compound & space group & theory & bulk elastic modulus [GPa] \\
\hline
CuPm6S5 & #12 & ML-r2SCAN+rVV10 & 87 \\
Sc4Cr2N & P21/m & ML-r2SCAN & 77 \\
RaV2P4O14 & #2 & ML-r2SCAN+U & 65 \\
Ti2GaN3 & #156 & ML-r2SCAN & 229 \\
CuAlZr5YLa5Te8 & #36 & ML-r2SCAN+rVV10 & 75 \\
SnIn2O5 & #73 & ML-r2SCAN+rVV10 & 170 \\
Ba7SiTi6O21 & R3 & ML-r2SCAN & 115 \\
Co2Ba2O5 & #8 & ML-r2SCAN+U & 78 \\
ZrMg2PbO6 & #146 & ML-r2SCAN & 150 \\
InTe6Pd4 & #8 & ML-r2SCAN+rVV10 & 59 \\
Ni9Ti2Si & #123 & ML-r2SCAN & 222 \\
Sc2Ba2Se5 & #62 & ML-r2SCAN+rVV10 & 47.4 \\
AlGa4Pd & #140 & ML-r2SCAN & 92 \\
Fe3CoNi8S10 & I4/mmm & ML-r2SCAN & 96 \\
Ga3Zn4MgBa2 & #115 & ML-r2SCAN & 47.8 \\
Ru2InFePt2Hf3 & #156 & ML-r2SCAN & 188 \\
Os2W12Al2Ta2Hf & #65 & ML-r2SCAN & 277 \\
Mg4Ca3Sr2Sb2P4 & #148 & ML-r2SCAN+rVV10 & 49.7 \\
Pd4LiH5 & #87 & ML-r2SCAN & 133 \\
Se7Ta8ReC16 & P-1 & ML-PBEsol & 106 \\
Ga2Ti3 & #139 & ML-r2SCAN & 120 \\
ZnDyCsTe3 & #63 & ML-r2SCAN & 19.3 \\
SrTeO4 & #62 & ML-r2SCAN+U+rVV10 & 63 \\
LiAgI2 & #122 & ML-r2SCAN+rVV10 & 22.2 \\